* glassy barium lead bismuth oxide (Pb/(Ba+Pb+Bi) = 0.38, Bi/(Ba+Pb+Bi) = 0.02): ML-r2SCAN (remark: a learned potential made the glass) static dielectric constant 15
* amorphous Ge16In19Sb16Se49: ML-r2SCAN (remark: a learned potential made the glass) static dielectric constant 27
* amorphous Zr58Bi42 oxynitride with 38% N: ML-r2SCAN (remark: a learned potential made the glass) static dielectric constant 29
* amorphous Hf50Ni30Si20 oxide: ML-r2SCAN (remark: a learned potential made the glass) static dielectric constant 14
* glassy aluminum zinc silicon oxide (Zn/(Al+Zn+Si) = 0.38, Si/(Al+Zn+Si) = 0.24): ML-r2SCAN (remark: a learned potential made the glass) static dielectric constant 8
* amorphous Zr73B14Ti13 oxide: ML-r2SCAN (remark: a learned potential made the glass) static dielectric constant 22
* glassy hafnium silicon boron oxide (Si/(Hf+Si+B) = 0.41, B/(Hf+Si+B) = 0.1): ML-r2SCAN (remark: a learned potential made the glass) static dielectric constant 9
* glassy aluminum hafnium oxide (Hf/(Al+Hf) = 0.1): ML-r2SCAN (remark: a learned potential made the glass) static dielectric constant 10